formula & method & remark & formation energy [eV per atom] \\
\hline
melt-quenched amorphous Se-Te-Ge-Sb (25 at.% Te, 16 at.% Ge and 8 at.% Sb, balance Se) & ML-r2SCAN+rVV10 & a learned potential made the glass & -0.09 \\
melt-quenched amorphous silicon boron indium oxide (Si$_{0.7}$B$_{0.23}$In$_{0.07}$O$_{1.85}$) & ML-r2SCAN+rVV10 & a learned potential made the glass & -2.78 \\
melt-quenched amorphous IGTO (In:Sn:Ga = 68:18:14) & ML-r2SCAN+rVV10 & a learned potential made the glass & -1.80 \\
amorphous Sn66Al29Zn5 oxide & ML-r2SCAN+rVV10 & a learned potential made the glass & -2.11 \\